1. ullmannite-type PdSbTe, (110)-oriented surface: ML-RPBE adsorption energy of O by RPBE 1.26 eV
2. Tm2FeCoSb2 in R3m, (0001)-oriented surface: ML-RPBE adsorption energy of CO by RPBE -1.92 eV
3. TaTi4FeB8 in P4/mbm, (211)-oriented surface: an ML model of the study of adsorption in HSE06 (starting from r2SCAN's structures) adsorption energy of NH3 by HSE06 -1.42 eV
4. Mo2N3 in P-62m, (21-31) surface: ML-RPBE adsorption energy of O by RPBE -0.37 eV
5. HgS in P63/mmc, (0001) surface: ML-BEEF-vdW, on RPBE's structures adsorption energy of H by BEEF-vdW 0.69 eV
6. In5Sn2 in C2/m, (203)-oriented surface: ML-RPBE adsorption energy of Cl by RPBE -0.51 eV
7. TmHf5 in P-62m, (10-10) surface: ML-RPBE adsorption energy of H by RPBE -0.88 eV
8. AgCu2PSe4 in I-42m, (102) surface: ML-r²SCAN adsorption energy of Cl by r2SCAN -0.46 eV